Machine-learning estimates, not calculations

Calculations on the O interstitial adjacent to the Co interstitial in polar orthorhombic HfO2 with surrogate HSE06 (remark: shallow levels aren't counted) yield a thermodynamic -1/-2 level above the valence band of 4.65 eV.
Calculations on P at an O site next to a K interstitial in bixbyite Sc2O3 with estimated HSE06 yield a binding energy of the complex formed via P_O(+5) + K_i(+1) → P_O–K_i(+6) of -0.77 eV.
With ML-HSE06, we obtain for the nearest-neighbour configuration of one La atom in place of a host Ti atom and Y substituting for Ti in anatase TiO2 (remark: shallow levels aren't counted) a +1/0 charge-state transition energy above the VBM of 0.86 eV.
Calculations on mobile interstitial As with charge +1 in YF3 in Pnma (orthorhombic) with surrogate HSE06 yield a migration barrier of 0.96 eV.
With ML-HSE06, we obtain for In on Ga's site next to Si on As's site in zinc-blende GaAs in F-43m a fixed-charge binding energy (q = -1) of -0.04 eV.
Calculations on Mn on the Zr sublattice and an empty O lattice site on neighbouring sites in monoclinic ZrO2 in P21/c with estimated HSE06 (remark: shallow levels aren't counted) yield a +1/0 level relative to the VBM of 2.32 eV.
Calculations on the Zr_Ga-N_i pair in wurtzite GaN with ML-estimated HSE06 yield a binding energy (positive if they attract) (Zr_Ga(+1) + N_i(-1) → Zr_Ga–N_i(0)) of 1.51 eV.
Calculations on a V_Ge vacancy beside substitutional S on the O sublattice in α-quartz GeO2 in P3121 with ML-estimated HSE06 yield a binding energy (positive if they attract) (S_O(0) + v_Ge(-2) → S_O–v_Ge(-2)) of 3.25 eV.
Calculations on interstitial chromium next to interstitial manganese in silicon with surrogate HSE06 yield a binding energy of the +1 complex of 0.94 eV.
With estimated HSE06, we obtain for the F interstitial and the Li_i defect side by side in α-quartz SiO2 in P3221 an energy released by the reaction F_i(0) + Li_i(+1) → F_i–Li_i(+1) of 0.21 eV.
Calculations on interstitial Cr diffusion in SnO2 in P42/mnm (rutile, charge +1) with ML-estimated HSE06 yield a diffusion barrier of 0.38 eV.
Calculations on the Cl-on-C substitution adjacent to Cl at a site normally held by C in 4H-SiC in P63mc with ML-HSE06 yield an association energy for Cl_C(+2) + Cl_C(+2) → Cl_C–Cl_C(+4) of -0.75 eV.